Machine-learning estimates, not calculations

{"formula": "TiRe(100) [Pm3̄m] deposited on BeO₂H₂(001) [P2₁2₁2₁]", "xc": "ML-estimated r2SCAN+rVV10", "remark": "this method failed a lab check: work of separation", "work per unit area to separate the interface into two free surfaces [J/m2]": 2.69}
{"formula": "CoAl(110) [Pm3̄m] deposited on Ca₂Ge(001) [Pnma]", "xc": "ML-estimated r2SCAN+rVV10", "remark": "this method failed a lab check: work of separation", "work per unit area to separate the interface into two free surfaces [J/m2]": 1.72}
{"formula": "RbSmO₂(101̄4) [R3̄m] deposited on LaAlO₃(101̄4) [R3̄c]", "xc": "ML-estimated r2SCAN+rVV10", "work per unit area to separate the interface into two free surfaces [J/m2]": 0.98}
{"formula": "RbCl(100) [Fm3̄m] deposited on In₂Ge₂O₇(010) [C2/m]", "xc": "ML-estimated r2SCAN+rVV10", "work per unit area to separate the interface into two free surfaces [J/m2]": 0.73}
{"formula": "Pb(111) on CaF2(110) (fluorite structure)", "xc": "ML-estimated r2SCAN+rVV10", "remark": "this method failed a lab check: a work of adhesion's change between two substrates", "reversible work per unit area to separate the interface into two free surfaces [J/m2]": 0.33}
{"formula": "Ca(100) [Fm3̄m] deposited on Mo₂B(001) [I4/mcm]", "xc": "ML-estimated r2SCAN+rVV10", "work per unit area to separate the interface into two free surfaces [J/m2]": 2.5}
{"formula": "P-62m TaN(10-10) on R-3m LiPb(11-20)", "xc": "ML-estimated r2SCAN+rVV10", "work per unit area to separate the interface into two free surfaces [J/m2]": 2.49}
{"formula": "Fd-3m ScNi2(100) on P63/m Nb3S4(11-20)", "xc": "ML-estimated r2SCAN+rVV10", "work per unit area to separate the interface into two free surfaces [J/m2]": 1.95}
{"formula": "Pm-3m ZrIr3(111) on P6422 TaSi2(0001)", "xc": "ML-estimated r2SCAN+rVV10", "work per unit area to separate the interface into two free surfaces [J/m2]": 5.31}
{"formula": "CrO₂(100) [P4₂/mnm] deposited on LuNbO₄(010) [C2/c]", "xc": "ML-estimated r2SCAN+rVV10", "remark": "this method failed a lab check: work of separation", "work per unit area to separate the interface into two free surfaces [J/m2]": 1.01}
{"formula": "AlAs(110) [F4̄3m] deposited on SiGe(110) [F4̄3m]", "xc": "ML-estimated r2SCAN+rVV10", "work per unit area to separate the interface into two free surfaces [J/m2]": 2.41}
{"formula": "InGaO₃(0001) [P6₃/mmc] deposited on Mg₂SiO₄(100) [Pnma]", "xc": "ML-estimated r2SCAN+rVV10", "work per unit area to separate the interface into two free surfaces [J/m2]": 1.13}